Calculated results with some random noise added

Compound	Symmetry	Case	Functional	Remark	Result
wurtzite ZnO	P63mc	Ga_Zn substitution next to a V_Zn vacancy	approximate HSE06	-	transition level above valence band (0/-1) 0.86 eV
periclase (MgO)	-	N on O's site next to a vacancy of Mg	approximate HSE06	N_O–v_Mg can rearrange into a lower defect	reaction energy gain for N_O(0) + v_Mg(-2) → N_O–v_Mg(-2) 0.65 eV
3C-SiC	-	interstitial Ta atoms in the +1 charge state	approximate r2SCAN	r2SCAN's barrier changed by -0.30 eV from the smaller supercell to the larger, so it may not be converged in the cell's size; In r2SCAN, at the lowest form, the triplet lies only +0.33 eV from the closed shell before it relaxes, and it has a path only in the smaller cell	migration barrier (in all three dimensions) 0.97 eV
zinc-blende CdTe	-	nearest-neighbour pair of one H atom in an interstitial position and the In_Cd substitutional defect	approximate HSE06	-	binding energy in the neutral charge state 0.79 eV